Approximate values: calculated results with some random noise added.

Method: approximate r²SCAN; property: solute–vacancy pair binding energy (negative = repulsive); structure: Nb-vacancy-assisted migration of Nb-site Ag in bcc Nb; value: about 0.2 eV.
The approximate r²SCAN result for the solute–vacancy pair binding energy (negative = repulsive) of Ta-vacancy-assisted migration of Ta-site Ag in bcc Ta is about 0.22 eV.
For Co migration by the vacancy mechanism in W (Im-3m, bcc, on W's site, paired with a vacancy of W), the solute–vacancy pair binding energy (negative = repulsive) at the approximate r²SCAN level of theory is about 0.12 eV.
For the solute–vacancy pair binding energy (negative = repulsive) for Zr migration by the vacancy mechanism in W (Im-3m, bcc, on W's site, paired with a vacancy of W), the approximate r²SCAN value is 0.33 eV.
For Mo-vacancy-assisted migration of Mo-site Ni in bcc Mo, we find the approximate r²SCAN solute–vacancy pair binding energy (negative = repulsive) to be 0.3 eV.
